These calculated values have been blurred a little, so none is exact

| Compound | System | Functional | Remark | Result |
|---|---|---|---|---|
| low quartz (SiO2) | complex of the F interstitial and Mg on the Si sublattice at nearest-neighbour separation | approximate HSE06 | Mg_Si–F_i(-1) can rearrange into a lower defect; Mg_Si–F_i can rearrange into a lower defect; the host may rearrange around Mg_Si(0); F_i can rearrange into a lower defect | energy released by the reaction Mg_Si(0) + F_i(-1) → Mg_Si–F_i(-1) 1.54 eV |
| silicon | extra F atom between lattice sites adjacent to the Sb-on-Si substitution | approximate HSE06 | - | binding energy of the complex formed via Sb_Si(+1) + F_i(-1) → Sb_Si–F_i(0) 0.63 eV |
| SiGe, ordered as zinc blende (the real alloy is random) | nearest-neighbor pair of substitutional P on the Ge sublattice and As at a Si site | approximate HSE06 | As_Si–P_Ge can rearrange into a lower defect | binding energy evaluated at the conduction band's bottom 0.92 eV |
| α-Al2O3 | magnesium replacing an aluminum atom next to a zinc atom occupying an aluminum site | approximate HSE06 | - | binding energy (positive if they attract) (Mg_Al(-1) + Zn_Al(-1) → Mg_Al–Zn_Al(-2)) -0.17 eV |
| baddeleyite-type HfO2 | first-neighbour pair formed by one Al atom in place of a host Hf atom and N substituting for O | approximate HSE06 | - | neutral complex dissociation energy 1.95 eV |
| β-Ga2O3 | Ge on Ga's site next to N on O's site | approximate HSE06 | - | defect-pair binding energy for Ge_Ga(+1) + N_O(+1) → Ge_Ga–N_O(+2) -0.91 eV |
| wurtzite GaN | vacant Ga site adjacent to the Fe_Ga substitutional defect | approximate HSE06 | - | binding energy of the pair in charge state -1 0.14 eV |
| zincite (ZnO) | In_Zn-Li_Zn pair | approximate HSE06 | a level of Li_Zn(0) may be missing; Li_Zn probably holds its hole too weakly here | binding energy in the neutral charge state 2.67 eV |
| 4H-SiC | Ga on Si's site next to P on Si's site | approximate HSE06 | - | binding energy (positive if they attract) (between neutral defects) 3.82 eV |